Read every value below as a machine-learned estimate of what the stated method would give, not as a calculation or measurement. Some random noise has been added.

This section concerns Al(111) deposited over Cl impurities at 1.0e15 cm⁻² on Nb-ended aluminium diboride-type NbB2(0001) (remark: this method has passed no lab check, and failed one on pairs that react), whose relaxed work of separation in ML-r2SCAN+rVV10 is 0.42 J/m².
Note on W(110) bonded to WSi2(101) (molybdenum disilicide structure) with O at 9.3 atoms per nm² in between (remark: this method has passed no lab check, and failed one on pairs that react): relaxed separation energy per unit area with ML-r2SCAN+rVV10 is about 1.7 J/m2.
Result for the Pd(001)/ζ-Fe2N-type W2C(111) junction incorporating H at a coverage of 0.36 ML (remark: this method has passed no lab check, and failed one on pairs that react), ML-r2SCAN+rVV10 level, work of separation: about 3.51 J/m2.
Property: defect-defect binding energy; system: the V_Cu defect and Si occupying one Cu site on neighbouring sites in Cu2O (Pn-3m) (remark: all defects neutral); ML-HSE06 value: 2.28 eV.
For a system consisting of interstitial Ti in the interfacial region of TaPd3/Ge(001) (remark: an idealized interface), the ML-r2SCAN interface segregation energy (lowest-energy interface site minus semiconductor bulk site) is -2.05 eV.
The entry for the nearest-neighbour pair of a single vanadium atom replacing Ge and O at an interstitial site in SiGe, ordered as zinc blende (the real alloy is random) records the ML-HSE06 pairing energy (isolated neutral defects minus neutral pair, positive if bound) as about 2.2 eV.
Our ML-HSE06 estimate of the interstitial binding energy (relative to the existing neutral cluster and a distant neutral interstitial, positive if bound) for the Hf_i defect attached to a monovacancy with two Be substituted in its first shell in Si (Fd-3m) is about 3.4 eV.
ML-r2SCAN+rVV10 relaxed adhesion energy (work per area to split the interface, minimized over which surface keeps the impurity) for PtSi(011) (MnP structure) coated with TiN(001), with 0.15 ML of B at the boundary (remark: this method has passed no lab check, and failed one on pairs that react): 2.4 J/m².
The value we adopt for the ML-HSE06 complex binding energy (sum of the two neutral formation energies minus that of the neutral pair) of the Na-on-Si substitution immediately neighbouring an interstitial Co atom in silicon is 2.58 eV.
For a single B interstitial located at the Si(111)/Ru boundary (remark: an idealized interface), we find the ML-r2SCAN interfacial dopant segregation energy to be about -3.0 eV.
If you need the pair stabilization energy (energy saved by combining two neutral defects into a neutral complex) for the first-neighbour pair formed by the Hf_i defect and interstitial Hf in SiGe, ordered as zinc blende (the real alloy is random), ML-HSE06 gives 1.75 eV.
With exchange and correlation described by ML-HSE06, the pairing energy (isolated neutral defects minus neutral pair, positive if bound) for Ti at an interstitial site directly beside a substitutional C atom in Si is 0.61 eV.
The ML-HSE06 data give the defect-pair binding energy (all species neutral, positive for attraction) for SiGe with interstitial vanadium sitting right next to a single Ta interstitial as 1.1 eV.
The interfacial dopant segregation energy that ML-r2SCAN assigns to an extra Fe atom between lattice sites at the interface between Bi and Si(001) (remark: an idealized interface) is -0.8 eV.
Our ML-HSE06 estimate of the binding energy (cost of moving the two defects far apart, all species neutral) for AlAs with interstitial Ti sitting right next to Na occupying one Al site is 3.1 eV.
[ML-HSE06] The pair stabilization energy (energy saved by combining two neutral defects into a neutral complex) for a complex of an empty As lattice site and a single Cd atom replacing Al at nearest-neighbour separation in AlAs is 2.88 eV.
Using ML-r2SCAN+rVV10, we find that the relaxed interfacial work of separation for an interface holding O at 2.2 atoms per nm² between Al(111) and tetragonal zirconia-type HfO2(101) (remark: this method failed a lab check: a work of adhesion's change between two substrates) is 0.9 J/m2.
The predicted defect-pair binding energy for the first-neighbour pair formed by the Bi-on-C substitution and an extra B atom between lattice sites in SiC (F-43m) (remark: all defects neutral), using ML-HSE06, is 0.0 eV.
